Estimates, from a fitted model

# ML-estimated fundamental gap [electronvolts]; ML-estimated Debye characteristic temperature [kelvin]; ML-estimated average atomic volume [Å³]; ML-estimated shear modulus μ [GPa]
rubidium lutetium copper selenide (RbLu₂Cu₃Se₅) | 1.70, 210, 22.7, 26
gallium iron oxide (Ga₁.₃₉Fe₀.₆₁O₃) | 2.69, 590, 10.27, 80
strontium magnesium sulfide (SrMg₂S₃) | 4.38, 410, 20.9, 42
Tb₀.₅Dy₀.₅V₂BiO₈ | 2.67, 350, 13.91, 41
Sr3BeNb3N3O7 | 2.13, 490, 12.88, 90
SnInAgS₃.₉₂O₀.₀₈ (Imma, #74) | 1.54, 230, 22.0, 23
CsSiSbSe₂O₃ | 2.58, 200, 23.7, 14
La0.8O3Pr0.2Sc | 5.74, 520, 13.35, 90
KMn₀.₉₄Fe₀.₀₆C₃N₃ | 3.01, 280, 16.78, 14
In₀.₇₂P₀.₂₈Ga₀.₅As₀.₅ (Cc, #9) | 0.77, 260, 24.5, 31
BaAg₂Hf₃Sn₃Te₁₄ | 0.35, 160, 31.0, 17
K₂CeTe₄Au₃ | 0.85, 140, 30.3, 12
potassium hafnium chloride (K₂HfCl₆) | 5.06, 180, 27.8, 8
RbLi₀.₀₄Ag₁.₉₆TaTe₄ | 1.41, 110, 34.4, 6.3
RbCa₃NiI₆Br₃ | 2.75, 130, 36.4, 7.5
Ba2LaInSe5 | 2.31, 200, 30.4, 22